compound	symmetry	system	functional	surface energy σ [J/m^2]
HgYSi	No. 198	(201) facet	ML-DFT-PBEsol	0.95